Predictions of a model fitted to DFT.

- tetragonal AlInP2(100) [zincblende (110)]/WC-type MoP(10-11) junction: ML-r2SCAN+rVV10 (remark: this method failed a lab check) work of separation (WoS) 2.22 J/m2